Machine-learning estimates, not calculations

crystal; theory; remark; result
R-3m RbErS2(10-11) on Fm-3m K2O(111); ML-predicted r2SCAN+rVV10; -; work of interfacial separation 0.46 J/m²
Pm-3m PaIr3(100) on Fm-3m TiC(100); ML-predicted r2SCAN+rVV10; -; work of interfacial separation 3.33 J/m²
hexagonal WSe2(0001) on top of cubic ZnSe(110); ML-predicted r2SCAN+rVV10; -; work of interfacial separation 0.26 J/m²
cubic TaC(100) on top of hexagonal Mg(0001); ML-predicted r2SCAN+rVV10; -; work of interfacial separation 1.45 J/m²
NiAl(110) bonded to BaO-ended BaTiO3(001) (cubic perovskite type); ML-predicted r2SCAN+rVV10; this method failed a lab check: a work of adhesion's change between two substrates; work of separation (WoS) 0.75 J/m²
η′-Cu6Sn5(110) on top of cubic SiGe(110); ML-predicted r2SCAN+rVV10; this method failed a lab check: work of separation; work of interfacial separation 1.83 J/m²
hexagonal Cd(0001) on top of monoclinic ScNbO4(010); ML-predicted r2SCAN+rVV10; this method failed a lab check: work of separation; work of interfacial separation 0.51 J/m²
I4/m Ti5Se4(100) on P4/nmm BaHI(001); ML-predicted r2SCAN+rVV10; this method failed a lab check: work of separation; work of interfacial separation 0.2 J/m²
cubic TiN(100) on top of tetragonal XeF2(101); ML-predicted r2SCAN+rVV10; this method failed a lab check: work of separation; work of interfacial separation 3.45 J/m²
CsCl-type HoHg(110) on top of hexagonal LaZn5(11-21); ML-predicted r2SCAN+rVV10; -; work of interfacial separation 2.19 J/m²
cubic Ir(100) on top of trigonal NiTe2(0001); ML-predicted r2SCAN+rVV10; -; work of interfacial separation 2.71 J/m²
AgMg(110) bonded to MgGa2O4(001) (spinel type); ML-predicted r2SCAN+rVV10; this method failed a lab check: a work of adhesion's change between two substrates; work of separation (WoS) 0.8 J/m²